Bi on InGaAs2(110) was studied in ML-DFT (r2SCAN), where its specific interfacial energy equals 0.52 J/m².
Within ML-DFT (r2SCAN), a Ni/AlN(10-10) Schottky junction is found to have a specific interfacial energy of 2.74 J/m².
Within ML-DFT (r2SCAN), a TiB2/InAs(100) Schottky junction is found to have a specific interfacial energy of 2.15 J/m².
Within ML-DFT (r2SCAN), an Au2Pb/GaSb(100) Schottky junction is found to have a specific interfacial energy of 0.30 J/m².
Within ML-DFT (r2SCAN), Ni4B3 on CdTe(110) is found to have a specific interfacial energy of 1.32 J/m².
Within ML-DFT (r2SCAN), a Ca5Si3/GaAs(100) Schottky junction is found to have a specific interfacial energy of -0.85 J/m².
a Gd3Si5/GaP(100) Schottky junction was studied in ML-DFT (r2SCAN), where its specific interfacial energy equals -0.07 J/m².
a TiSb2/ZnTe(110) Schottky junction was studied in ML-DFT (r2SCAN), where its specific interfacial energy equals 0.87 J/m².
Within ML-DFT (r2SCAN), ZrCo on Ge(001) is found to have a specific interfacial energy of 0.16 J/m².
Within ML-DFT (r2SCAN), TiPt8 on Si(110), with segregated Cl is found to have a specific interfacial energy of -1.59 J/m².
Within ML-DFT (r2SCAN), HfH2 on O-terminated diamond(001) is found to have a specific interfacial energy of -5.44 J/m².
La on GaN(0001) was studied in ML-DFT (r2SCAN), where its specific interfacial energy equals -0.92 J/m².